Note: every value here is a machine-learned estimate of the named method's result; none was calculated or measured. Some random noise has been added.

This section concerns a vacancy of N next to interstitial Sc in h-BN (P63/mmc), whose binding energy (positive if they attract) (between neutral defects) in ML-predicted HSE06 is about 3.44 eV.
The best-site segregation energy that ML-predicted r2SCAN assigns to the Ge-on-Si substitution sitting between the tantalum diboride (AlB2 type) film and the silicon(100) surface (remark: an idealized interface) is about 0.1 eV.
The predicted total binding energy (neutral cluster relative to all its separate neutral parts, positive if bound) for the vacancy-centred NInV cluster in diamond-cubic Ge (Fd-3m), using ML-predicted HSE06, is about 3.1 eV.
Our ML-predicted HSE06 estimate of the binding energy (positive if they attract) (between neutral defects) for the Ag–Cl complex (Ag(Si)–Cl(i)) in diamond cubic silicon (Fd-3m) is 1.40 eV.
System: an overlayer of indium(101) on rock salt-structured sodium fluoride (001) with an amount of H equivalent to 0.25 ML at the buried interface (remark: not checked against measurements); functional: ML-predicted r2SCAN; relaxed work of adhesion: 0.24 J m-2.
